ZnPt3O6 (Cmmm, #65), H interstitial (H_{i}) by ML-r2SCAN with HSE06 band edges (remark: further charges may be stable) → (1+/0) level's depth below the conduction band minimum 0.19 eV
ZnBeO2 (Cm), N on O's site by ML-HSE06 (remark: further charges may be stable) → (1+/0) level's depth below the conduction band minimum 3.78 eV